Estimated by a model fitted to DFT

cubic TmAu(100) grown on orthorhombic antiperovskite Ba3GeO(010) / ML-estimated r²SCAN+rVV10 (remark: this method failed a lab check: work of separation) / W_sep: 1.34 J/m²
cubic C(100) grown on orthorhombic Si2N2O(110) / ML-estimated r²SCAN+rVV10 / W_sep: 2.82 J/m²
monoclinic SrBiO3(010) grown on tetragonal CdSnAs2(110) / ML-estimated r²SCAN+rVV10 / W_sep: 1.54 J/m²
hexagonal MoC(10-10) grown on cubic LaPd3(111) / ML-estimated r²SCAN+rVV10 / W_sep: 3.19 J/m²
MgCu2-type ZrW2(110) grown on cubic BaS(100) / ML-estimated r²SCAN+rVV10 (remark: this method failed a lab check: work of separation) / W_sep: 1.68 J/m²
tetragonal CuAl2(101) grown on trirutile MgSb2O6(100) / ML-estimated r²SCAN+rVV10 (remark: this method failed a lab check: work of separation) / W_sep: 2.83 J/m²
monoclinic MgV2O6(10-1) grown on rhombohedral RbLuO2(0001) / ML-estimated r²SCAN+rVV10 / W_sep: 0.55 J/m²
hexagonal Ho(0001) grown on MgCu2-type ScNi2(110) / ML-estimated r²SCAN+rVV10 / W_sep: 3.55 J/m²
P6222 TaGe2(10-10) on Cmcm YGe3(010) / ML-estimated r²SCAN+rVV10 / W_sep: 2.54 J/m²
hexagonal Ti(10-10) grown on hexagonal TaS2(0001) / ML-estimated r²SCAN+rVV10 / W_sep: 3.27 J/m²
P6/mmm ScB2(11-20) on Fm-3m HfB12(100) / ML-estimated r²SCAN+rVV10 / W_sep: 4.68 J/m²
P63/mmc Mg(0001) on I4/mmm Na4OI2(001) / ML-estimated r²SCAN+rVV10 (remark: this method failed a lab check: work of separation) / W_sep: 0.16 J/m²
tetragonal V3B2(100) grown on face-centered cubic Pt(110) / ML-estimated r²SCAN+rVV10 / W_sep: 6.19 J/m²
hexagonal Ti2AlC(0001) grown on trigonal Sb2Te(0001) / ML-estimated r²SCAN+rVV10 / W_sep: 2.34 J/m²
monoclinic MoO2(010) grown on 1:2 ordered perovskite Ba3MgNb2O9(0001) / ML-estimated r²SCAN+rVV10 (remark: this method failed a lab check: work of separation) / W_sep: 1.2 J/m²
hexagonal Mg(0001) grown on palmierite-type Ba3P2O8(01-15) / ML-estimated r²SCAN+rVV10 (remark: this method failed a lab check: work of separation) / W_sep: 0.72 J/m²